* Ba3Ag3Zn (Cmcm): ML-r2SCAN meta-GGA elastic stiffness constant C11 40 GPa
* MgAuInAl2 (Imm2): ML-r2SCAN meta-GGA elastic stiffness constant C11 117 GPa
* Ru4RhPt4 (I4/mmm): ML-r2SCAN meta-GGA elastic stiffness constant C11 542 GPa
* RhPtZn3 (Pm-3m): ML-r2SCAN meta-GGA elastic stiffness constant C11 230 GPa
* Rh2TiIn (P4/mmm): ML-r2SCAN meta-GGA elastic stiffness constant C11 256 GPa
* SrHf3N4 (P63/mmc): ML-r2SCAN meta-GGA elastic stiffness constant C11 416 GPa
* YTa6Si6 (P6/mmm): ML-r2SCAN meta-GGA elastic stiffness constant C11 370 GPa
* Li8Cr6CoGe3 (R-3m): ML-r2SCAN meta-GGA elastic stiffness constant C11 138 GPa
* CoClO4 (Pnma): ML-r2SCAN+U elastic stiffness constant C11 98 GPa
* TiPt6Ge6 (P6/mmm): ML-r2SCAN meta-GGA elastic stiffness constant C11 248 GPa
* Mn3Pd5 (Cmmm): ML-r2SCAN meta-GGA elastic stiffness constant C11 205 GPa
* H5FeO4 (P21/c): ML-r2SCAN+U+rVV10 elastic stiffness constant C11 98 GPa
* RbUVO6 (P21/c): ML-r2SCAN meta-GGA elastic stiffness constant C11 55 GPa
* Sr2Pd2Zr (C2/c): ML-r2SCAN meta-GGA elastic stiffness constant C11 79 GPa
* Sr4Ca3Pt2 (C2/m): ML-r2SCAN meta-GGA elastic stiffness constant C11 32 GPa
* Sc2Al2S3O (I4/mmm): ML-r2SCAN meta-GGA elastic stiffness constant C11 189 GPa
* BeAg2Mg (Fm-3m): ML-r2SCAN meta-GGA elastic stiffness constant C11 109 GPa
* Sc6GeP2S3 (C2/m): ML-r2SCAN meta-GGA elastic stiffness constant C11 193 GPa
* PtAuGa4 (P4/mmm): ML-r2SCAN meta-GGA elastic stiffness constant C11 143 GPa
* CaSi2B2O8 (Pnma): ML-r2SCAN meta-GGA elastic stiffness constant C11 204 GPa
* Yb2Ta7Nb2Re2C9 (R-3m): ML-r2SCAN meta-GGA elastic stiffness constant C11 517 GPa
* Al4Fe3RuPt8 (Cmc21): ML-r2SCAN meta-GGA elastic stiffness constant C11 339 GPa
* Na9Fe9S16 (P-42m): ML-r2SCAN meta-GGA elastic stiffness constant C11 54 GPa
* CaYZn2 (P4/mmm): ML-r2SCAN meta-GGA elastic stiffness constant C11 79 GPa